* Hf2IrMgNbRh9Zn6 (space group Cmm2, #35): ML-r²SCAN bulk modulus 199 GPa